Calculated results with some random noise added

Crystal	Symmetry	System	Functional	Remark	Result
Ge	Fd-3m	migration of interstitial hydrogen, diamond-cubic, charge -1	approximate r2SCAN	-	hopping barrier for long-range diffusion (in all three dimensions) 0.82 eV
ZnS	F-43m	F on interstitial sites in charge state -1, zinc-blende	approximate r2SCAN	-	migration energy (in all three dimensions) 1.32 eV
bixbyite In2O3	Ia-3	complex of a C_O substitution and zinc in place of one indium atom	approximate HSE06	the host may rearrange around C_O(+4)	energy released by the reaction C_O(+4) + Zn_In(-1) → C_O–Zn_In(+3) 2.43 eV
α-Al2O3	-	C on O's site next to Si on Al's site	approximate HSE06	the host may rearrange around C_O–Si_Al(+7); C_O–Si_Al(+7) may not be converged; C_O–Si_Al(+5) has rearranged away from the named sites; C_O–Si_Al(+5) may not be converged; the host may rearrange around C_O–Si_Al(+5)	transition level above valence band (+7/+5) 0.4 eV
rutile SnO2	-	hydrogen interstitial beside zinc at a tin site	approximate HSE06	-	0/-1 thermodynamic level below the CBM 1.75 eV
β-Ga2O3	-	Fe in place of one Ga atom next to Li in place of one Ga atom	approximate HSE06	-	binding energy with pair and constituents neutral 0.75 eV
hafnon, HfSiO4	-	nearest-neighbour configuration of B on the Si sublattice and substitutional P on the Si site	approximate HSE06	-	binding energy (positive if they attract) (between neutral defects) 5.59 eV
α-quartz SiO2	P3221	Li_i defect as a nearest neighbour of C occupying one O site	approximate HSE06	-	location of ε(0/-1) above the valence band edge 4.78 eV
MgO	Fm-3m	Sc substituting for Mg next to Ti substituting for Mg	approximate HSE06	-	binding energy of the pair in charge state +2 -0.71 eV
wurtzite AlN	-	1NN complex of a vacant N site with an interstitial H atom	approximate HSE06	-	0/-1 level, VBM-referenced 5.03 eV
wurtzite GaN	-	nearest-neighbour pair of the Mg_Ga substitutional defect and an empty Ga lattice site	approximate HSE06	Mg_Ga–v_Ga(+2) can rearrange into a lower defect; the host may rearrange around Mg_Ga–v_Ga(+2); the host may rearrange around Mg_Ga–v_Ga(+1); Mg_Ga–v_Ga can rearrange into a lower defect	ε(+2/+1) referenced to the valence band edge 0.51 eV
silicon	-	Pd replacing a Si atom	approximate HSE06	-	transition level below conduction band (+2/+1) 0.99 eV
monoclinic HfO2	-	Ta_Hf substitution beside S substituting for O	approximate HSE06	a level of S_O–Ta_Hf may be missing	location of ε(+3/+1) above the valence band edge 2.09 eV
ZnO	P63mc	F_O-V_O pair in the +1 charge state, wurtzite	approximate r2SCAN	-	hopping barrier for long-range diffusion (within the (0 0 1) plane) 1.96 eV
zinc-blende CdTe	F-43m	P_Te-H_i pair	approximate HSE06	-	complex binding energy, P_Te(-1) + H_i(+1) → P_Te–H_i(0) 1.18 eV
bixbyite Sc2O3	-	single Zr atom replacing Sc next to Si substituting for Sc	approximate HSE06	-	complex binding energy with E_F at mid-gap -0.47 eV